Estimated by a model fitted to DFT

Compound	System	Method	Binding energy (positive if they attract) (Sc_Si(-1) + Si_i(+1) → Sc_Si–Si_i(0)) [eV]
4H-silicon carbide	Sc(Si)–Si(i)	surrogate HSE	1.1